Machine-learning estimates (not simulated directly):

ML-HSE06 gives DyBiO3 (space group C2/c) an electronic part of the polarisability (α_el) of 10.0 Å³ per formula unit.
ML-HSE06 gives strontium copper tellurate (space group P-1) an electronic part of the polarisability (α_el) of 14.6 Å³ per formula unit.
ML-r2SCAN and HSE06 gives Pb3TiO6 (space group R-3) an electronic part of the polarisability (α_el) of 22.9 Å³ per formula unit.
ML-HSE06 gives YGaO3 (space group Pnma) an electronic part of the polarisability (α_el) of 6.48 Å³ per formula unit.
ML-HSE06 predicts that AcAmTaNbO8 (space group Pmmm) has an electronic part of the polarisability (α_el) of 21.2 Å³ per formula unit.
ML-HSE06 predicts that InVBr3 (space group I-43m) has an electronic part of the polarisability (α_el) of 18.0 Å³ per formula unit.
ML-HSE06 gives Sr5S2O3 (space group Fm-3m) an electronic part of the polarisability (α_el) of 25.6 Å³ per formula unit.
ML-r2SCAN and r2SCAN+rVV10 predicts that Zn4Se3S (space group Pmn2_1) has an electronic part of the polarisability (α_el) of 25.3 Å³ per formula unit.
ML-r2SCAN gives In2CdS4 (space group Pnma) an electronic part of the polarisability (α_el) of 25.6 Å³ per formula unit.
ML-HSE06 predicts that NaCaSiO3(OLi) (space group P21) has an electronic part of the polarisability (α_el) of 7.7 Å³ per formula unit.
ML-HSE06 predicts that Na2CrO4 (space group Cmcm) has an electronic part of the polarisability (α_el) of 8.1 Å³ per formula unit.
ML-HSE06 predicts that BaSr2Mg2S5 (space group C2/c) has an electronic part of the polarisability (α_el) of 31.1 Å³ per formula unit.